Properties predicted by machine learning for known or invented materials (not simulated directly):

Task: estimate the ML-r²SCAN+rVV10 with HSE06 band edges result for P63/mmc Ru(0001) on F-43m Li2AgSb(100) (remark: this method failed a lab check).
Answer: n-type SBH 0.85 eV

Task: estimate the ML-r²SCAN+rVV10 with HSE06 band edges result for P63/mmc C(0001) on Fm-3m CaS(100) (remark: this method failed a lab check).
Answer: n-type SBH 2.52 eV

Q: What does ML-r²SCAN+rVV10 with HSE06 band edges give for Pm-3m HoHg(111) on I-42d CuInS2(110) (remark: this method failed a lab check; 4f levels left out)?
A: The n-type SBH is 0.04 eV.

Q: What does ML-r²SCAN+rVV10 with HSE06 band edges give for L10 MnPt(110)/Ca₃N₄(010) [Fdd2] (remark: this method failed a lab check)?
A: The n-type SBH is 0.66 eV.

Q: What does ML-r²SCAN+rVV10 with HSE06 band edges give for hexagonal Nd(0001)/cubic BAs(110) (remark: this method failed a lab check; 4f levels left out)?
A: The n-type SBH is 1.36 eV.

Q: What does ML-r²SCAN+rVV10 with HSE06 band edges give for cubic Fe(110)/cubic ZnS(110) (remark: this method failed a lab check)?
A: The n-type SBH is 0.86 eV.

Q: What does ML-r²SCAN+rVV10 with HSE06 band edges give for fcc Pd(111)/cubic ZnGa₂O₄(111), fit 2 (remark: this method failed a lab check)?
A: The n-type SBH is 1.89 eV.

Q: What does ML-r²SCAN+rVV10 with HSE06 band edges give for Fm-3m TiN(100) on Cm ScAl3N4(010) [wurtzite (11-20)] (remark: this method failed a lab check)?
A: The n-type SBH is 2.01 eV.

Task: estimate the ML-r²SCAN+rVV10 with HSE06 band edges result for trigonal Ta₂C(011̄1)/monoclinic CaTiSiO₅(100) (remark: this method failed a lab check).
Answer: n-type SBH 0.42 eV

Q: What does ML-r²SCAN+rVV10 with HSE06 band edges give for P213 PtAl(110) on P63/mmc SrIn2P2(0001) (remark: this method failed a lab check)?
A: The n-type SBH is 0.93 eV.

Task: estimate the ML-r²SCAN+rVV10 with HSE06 band edges result for MAX-phase Ti₂AlN(0001)/antifluorite K₂Te(111) (remark: this method failed a lab check).
Answer: n-type SBH 0.01 eV

Task: estimate the ML-r²SCAN+rVV10 with HSE06 band edges result for monoclinic Pt₃Si(101̄)/β-Mg₂Si(110) (remark: this method failed a lab check).
Answer: n-type SBH 0.18 eV

Task: estimate the ML-r²SCAN+rVV10 with HSE06 band edges result for cubic Co₂MnSi(111)/trigonal PtS₂(0001) (remark: this method failed a lab check).
Answer: n-type SBH 0.66 eV

Q: What does ML-r²SCAN+rVV10 with HSE06 band edges give for tetragonal Mo₅Si₃(101)/tetragonal Dy₂O₂Te(103) (remark: this method failed a lab check; 4f levels left out)?
A: The n-type SBH is 0.48 eV.

Q: What does ML-r²SCAN+rVV10 with HSE06 band edges give for rhombohedral Pt₃Te₄(0001)/ZnBr₂(0001) [P3̄m1] (remark: this method failed a lab check)?
A: The n-type SBH is 1.23 eV.

Q: What does ML-r²SCAN+rVV10 with HSE06 band edges give for I4/mmm Pt2Si(100) on R-3m Al4C3(0001) (remark: this method failed a lab check)?
A: The n-type SBH is 1.11 eV.

Task: estimate the ML-r²SCAN+rVV10 with HSE06 band edges result for tetragonal Mo₅Si₃(110)/cubic PbSe(100) (remark: this method failed a lab check).
Answer: n-type SBH -0.19 eV

Q: What does ML-r²SCAN+rVV10 with HSE06 band edges give for tetragonal MnIr(110)/cubic GaP(110) (remark: this method failed a lab check)?
A: The n-type SBH is 1.11 eV.

Task: estimate the ML-r²SCAN+rVV10 with HSE06 band edges result for cubic VN(100)/rhombohedral TiNb₃O₆(101̄1) (remark: this method failed a lab check).
Answer: n-type SBH 0.54 eV

Q: What does ML-r²SCAN+rVV10 with HSE06 band edges give for rhombohedral PdCoO₂(0001)/rhombohedral KNdTe₂(101̄1), fit 4 (remark: this method failed a lab check; 4f levels left out)?
A: The n-type SBH is 0.63 eV.

Q: What does ML-r²SCAN+rVV10 with HSE06 band edges give for cubic LaMg(110)/tetragonal AlInAs₂(100) [zincblende (110)] (remark: this method failed a lab check)?
A: The n-type SBH is 0.40 eV.

Task: estimate the ML-r²SCAN+rVV10 with HSE06 band edges result for NaCl-type NdTe(100)/tetragonal ZrO₂(001) (remark: this method failed a lab check; 4f levels left out).
Answer: n-type SBH 0.61 eV

Task: estimate the ML-r²SCAN+rVV10 with HSE06 band edges result for hexagonal Tc(0001)/rock-salt LiF(100) (remark: this method failed a lab check).
Answer: n-type SBH 5.56 eV

Task: estimate the ML-r²SCAN+rVV10 with HSE06 band edges result for hexagonal Pr(101̄0)/rhombohedral B₆P(0001), fit 3 (remark: this method failed a lab check; 4f levels left out).
Answer: n-type SBH 0.93 eV